Output of a DFT surrogate for known or invented materials (not simulated directly):

Ca8PtGe15O40 in #6 / ML-r²SCAN / static dielectric constant: 14
SrAl4O7 in #15, (1 0 0) facet / ML-RPBE / RPBE-calculated oxygen adsorption energy ΔE_O*: 2.7 eV